Estimates for ideal, clean interfaces

formula  method  remark  work of separation [J/m^2]
Cr(110)/Co-terminated CoSi(111) interface  ML-predicted r2SCAN+rVV10  this method has passed no lab check, and failed one on pairs that react  3.76